Q: What does ML-HSE06 give for CuGeMgNi (Pnma, #62)?
A: The estimated band-gap energy is 0.0 eV.

Task: estimate the ML-HSE06 result for C₁₅H₁₆N₂O₆ (P2₁, #4).
Answer: estimated band-gap energy 3.7 eV

Q: What does ML-HSE06 give for AsO₁₆Sb₃Ta₄ (C222₁, #20)?
A: The estimated band-gap energy is 3.1 eV.

Task: estimate the ML-HSE06 result for O₆RhSbSr (P312, #149).
Answer: estimated band-gap energy 1.5 eV

Q: What does ML-HSE06 give for AtCl₄In (I4/mcm, #140)?
A: The estimated band-gap energy is 2.9 eV.

Q: What does ML-HSE06 give for H₇N₃O₄TiW (P2₁/c, #14)?
A: The estimated band-gap energy is 4.4 eV.

Q: What does ML-HSE06 give for Cl₂O₅Ra₃Y₂ (I4/mmm, #139)?
A: The estimated band-gap energy is 5.1 eV.

Q: What does ML-HSE06 give for TaZnSnRuS3O5 (Cmcm)?
A: The estimated band-gap energy is 0.4 eV.

Q: What does ML-HSE06 give for Ga₂Hg₃In₂S₆Se₃ (C2/m, #12)?
A: The estimated band-gap energy is 1.7 eV.

Q: What does ML-HSE06 give for BaCuLaS₂Te (P-1, #2)?
A: The estimated band-gap energy is 1.7 eV.

Task: estimate the ML-PBE0 result for Sn3MgTi8F40 (Cm).
Answer: estimated band-gap energy 5.1 eV

Task: estimate the ML-DD-r²SCANH with spin-orbit coupling result for Ba₂Cd₃Mg₂Te₂₀W₈ (P-1, #2).
Answer: estimated band-gap energy 1.1 eV

Q: What does ML-HSEsol give for Ag16Ga8In8TeSe31 (P1)?
A: The estimated band-gap energy is 1.2 eV.

Q: What does ML-HSE06 give for AlCa₃Sb₃ (Pnma, #62)?
A: The estimated band-gap energy is 0.7 eV.

Task: estimate the ML-HSE06 result for Br₆KLiTh (P-31c, #163).
Answer: estimated band-gap energy 5.6 eV

Q: What does ML-HSE06 give for ordered In₀.₅Ga₀.₅As₀.₅P₀.₅ (P-1, #2)?
A: The estimated band-gap energy is 1.2 eV.

Q: What does ML-HSE06 give for SnSe3 (P21/c)?
A: The estimated band-gap energy is 0.4 eV.

Task: estimate the ML-HSE06 result for RbSe₂Y (R-3m, #166).
Answer: estimated band-gap energy 2.8 eV

Task: estimate the ML-HSE06 result for Ge₄SnTe₆ (Cc, #9).
Answer: estimated band-gap energy 0.7 eV

Task: estimate the ML-HSE06 result for La2Y2SbAs3 (Pmmm).
Answer: estimated band-gap energy 0.0 eV

Q: What does ML-HSE06 give for Be4Si3SnAs4Se4 (R3m)?
A: The estimated band-gap energy is 0.9 eV.

Q: What does ML-HSE06 give for C₃₂CdCo₇O₃₂ (R3, #146)?
A: The estimated band-gap energy is 3.1 eV.

Q: What does ML-HSE06 give for ClO₅ScSrTbY (P4/nmm, #129) (remark: 4f levels left out)?
A: The estimated band-gap energy is 5.1 eV.

Task: estimate the ML-HSE06 result for C6Na4O4N2·Na2O (P-1).
Answer: estimated band-gap energy 4.7 eV

Q: What does ML-HSE06 give for BaCaSnZn (F-43m, #216)?
A: The estimated band-gap energy is 0.1 eV.

Q: What does ML-HSE06 give for K₆OSe₂ (P-3m1, #164)?
A: The estimated band-gap energy is 2.6 eV.

Task: estimate the ML-HSE06 result for SiTa (P2₁3, #198).
Answer: estimated band-gap energy 0.0 eV

Q: What does an ML model of an optimally tuned hybrid with spin-orbit coupling give for Ca₆O₃₂Sn₂Te₁₁ (Fddd, #70)?
A: The estimated band-gap energy is 4.9 eV.

Q: What does ML-HSE06 give for Al₂Ca₃N₄ (C2/c, #15)?
A: The estimated band-gap energy is 3.7 eV.

Q: What does ML-HSE06 give for Ba5Bi3N (I-4m2)?
A: The estimated band-gap energy is 0.0 eV.

Task: estimate the ML-HSE06+D3 result for BLiRb₂S₃ (Pmma, #51).
Answer: estimated band-gap energy 3.7 eV

Q: What does ML-HSEsol give for NaH (sodium hydride) (F-43m, #216)?
A: The estimated band-gap energy is 5.0 eV.